These calculated values have been blurred a little, so none is exact

approximate HSE run on ferroelectric orthorhombic HfO2, N–Sr defect pair (N_O–Sr_Hf) finished: Eb for N_O⁻ + Sr_Hf²⁻ -> (N_O-Sr_Hf)³⁻ (energy released on pairing) = -1.1 eV